Values estimated by a neural network for known or invented materials

[ML-r2SCAN meta-GGA] Ni3Sm2Sr5 [Ibam]: interband imaginary permittivity ε″ at 5 eV = 2.33
[ML-r2SCAN+rVV10] Cu2STe2 [C2/m]: ZPE = 25.6 meV/atom